Estimated by a model fitted to DFT

Within estimated r2SCAN+rVV10, I-4 Ni3P(110) on P4/mmm Sr2Nb5O9(001) is found to have a work of interfacial separation of 1.5 J m-2. Within estimated r2SCAN+rVV10, I4/mmm TaNi2(001) on P63mc MoN(10-10) is found to have a work of interfacial separation of 3.8 J m-2. Within estimated r2SCAN+rVV10, Nb6C5(11-1)/Tc(10-10) is found to have a work of interfacial separation of 4.1 J m-2. Ti6Ge5(110)/LuIr2(111) was studied in estimated r2SCAN+rVV10, where its work of interfacial separation equals 4.4 J m-2. NdS(100)/MgO(100) was studied in estimated r2SCAN+rVV10 (remark: this method failed a lab check: work of separation), where its work of interfacial separation equals 0.7 J m-2. monoclinic Ga2O3(100)/MgBe2N2(10-11) was studied in estimated r2SCAN+rVV10, where its work of interfacial separation equals 1.6 J m-2. I4/mcm Ta2Si(112) on R-3c NaNO3(0001) was studied in estimated r2SCAN+rVV10 (remark: this method failed a lab check: work of separation), where its work of interfacial separation equals 3.4 J m-2. Within estimated r2SCAN+rVV10, Fm-3m Co(100) on Pm-3m PrCd(110) is found to have a work of interfacial separation of 3.1 J m-2. Within estimated r2SCAN+rVV10, TmTl(111)/SnSb2Te4(0001) (remark: this method failed a lab check: work of separation) is found to have a work of interfacial separation of 1.9 J m-2. Within estimated r2SCAN+rVV10, Bi(01-12)/PrPt2(111) is found to have a work of interfacial separation of 1.9 J m-2. ScPd3(110)/Bi(01-12) was studied in estimated r2SCAN+rVV10, where its work of interfacial separation equals 2.2 J m-2. Within estimated r2SCAN+rVV10, Fd-3m MgCu2(111) on F-43m InAs(111)A (remark: this method failed a lab check: work of separation) is found to have a work of interfacial separation of 1.7 J m-2. Within estimated r2SCAN+rVV10, GaS(0001)/FeAs2(001) is found to have a work of interfacial separation of 0.7 J m-2. Pt2Si(100)/NaYS2(10-14) was studied in estimated r2SCAN+rVV10 (remark: this method failed a lab check: work of separation), where its work of interfacial separation equals 1 J m-2. Nb3B4(001)/AlNbO4(20-1) was studied in estimated r2SCAN+rVV10 (remark: this method failed a lab check: work of separation), where its work of interfacial separation equals 1.2 J m-2. Within estimated r2SCAN+rVV10, ThGe(100)/Pt2Ge(10-10) is found to have a work of interfacial separation of 3 J m-2.